Crystal; Space group; Method; Hole mass [m_e]
Ra3Si3SbS9; P-1, #2; ML-r2SCAN; 4.7
Ca3GeS4; Pmm2, #25; ML-r²SCAN+rVV10; 0.52
NaCa4Sb3O12; P21/c, #14; ML-r2SCAN; 6.2
cobalt(III) sulfate; P-1, #2; ML-r²SCAN+U; 13.2
CsRbAgP; P21/m; ML-r²SCAN+rVV10; 2.67
PbBiO(PO4); P-1; ML-r2SCAN; 2.49
TiIrZnAl; F-43m; ML-r2SCAN; 0.81
Zn3SbI3; Pm; ML-r²SCAN+rVV10; 0.35
B34H26; P-1, #2; ML-r²SCAN+rVV10; 8.4
PbBrCl3; P1; ML-r²SCAN+rVV10; 3.8
PbGaNbO5; Cmcm, #63; ML-r2SCAN; 1.29
K2Li2HfTlFeSe7; I-4; ML-r²SCAN+rVV10; 2.14
K2TlCeBr6; P21/c, #14; ML-r²SCAN+U+rVV10; 28.9
LiEuB3S6; I-4, #82; ML-r²SCAN+rVV10; 46
LiMgZnAlS4; I-4, #82; ML-r2SCAN; 1.61
LuCrO3; Pnma; ML-r2SCAN; 4.8